Surrogate-model predictions

crystal & functional & remark & work of separation [J/m^2] \\
\hline
tetragonal FePt(001)/α-V$_3$S(110) & surrogate r2SCAN+rVV10 & - & 4 \\
hexagonal Nb$_5$N$_6$(10$\bar{1}$0)/hexagonal BaAg$_5$(11$\bar{2}$1) & surrogate r2SCAN+rVV10 & - & 2.1 \\
orthorhombic NiGe(001)/tetragonal Ga$_2$Te$_5$(121) & surrogate r2SCAN+rVV10 & this method failed a lab check: work of separation & 1.1 \\
WC-type ZrTe(10$\bar{1}$1)/monoclinic CoGe(100) & surrogate r2SCAN+rVV10 & - & 2.6 \\
fcc Pt(111)/hexagonal MoS$_2$(0001) & surrogate r2SCAN+rVV10 & this method failed a lab check: work of separation & 1.2 \\
tetragonal Zr$_3$Te(101)/monoclinic Co$_2$Al$_9$(101) & surrogate r2SCAN+rVV10 & - & 2.8 \\
Fm-3m PbS(100) on Imm2 SrSi6N8(100) & surrogate r2SCAN+rVV10 & - & 1.3 \\
L12 VIr$_3$(111)/cubic RuAl(111) & surrogate r2SCAN+rVV10 & - & 4.7 \\